Surrogate-model predictions

Crystal, Functional, Remark, W_sep [J/m^2]
P63/mmc Re(0001) on P4/mmm CoPt(101), ML-r²SCAN+rVV10, -, 5.16
hexagonal MgTe(10-10) on rhombohedral BaSiF6(10-10), ML-r²SCAN+rVV10, -, 0.37
tetragonal Y2BiO2(101) on rhombohedral PtTe(0001), ML-r²SCAN+rVV10, -, 0.86
cubic NdTe(100) on hexagonal Ta2AlC(0001), ML-r²SCAN+rVV10, -, 2.2
cubic CdS(110) on cubic ScN(100), ML-r²SCAN+rVV10, -, 0.55
cubic Ni3Ge(100) on rhombohedral BaGeF6(01-12), ML-r²SCAN+rVV10, this method failed a lab check: work of separation, 0.67
cubic Pt(100) on cubic Li2Te(111), ML-r²SCAN+rVV10, this method failed a lab check: work of separation, 1.52
orthorhombic WTe2(001) on cubic SnF3(111), ML-r²SCAN+rVV10, this method failed a lab check: work of separation, 0.16
Rh(111)–TaN(001) (rock salt structure) interface, ML-r²SCAN+rVV10, "this method has passed no lab check, and failed one on pairs that react", 4.59
hexagonal MoN(10-10) on cubic MgPd(100), ML-r²SCAN+rVV10, -, 2.59
P63/mmc Hf3Al3C5(0001) on Pa-3 CuS2(110), ML-r²SCAN+rVV10, -, 2.63
cubic VTc(111) on cubic ScPt3(111), ML-r²SCAN+rVV10, -, 4.16
cubic Y2C3(100) on cubic ZnTe(100), ML-r²SCAN+rVV10, this method failed a lab check: work of separation, 1.59
cubic MgAu(100) on hexagonal PtSn(10-10), ML-r²SCAN+rVV10, -, 1.86
I-4 Ti3Ge(110) on Fm-3m Pb(110), ML-r²SCAN+rVV10, -, 1.8
Pnma SrY2O4(001) on Pnma SrCaSi(100), ML-r²SCAN+rVV10, -, 0.91